Calculated results with some random noise added

monoclinic HfO2, Al_Hf-Zr_Hf pair
functional: approximate HSE06
remark: the host may rearrange around Al_Hf–Zr_Hf(+1); the host may rearrange around Al_Hf(+1)
pair binding energy at total charge +1: 0.14 eV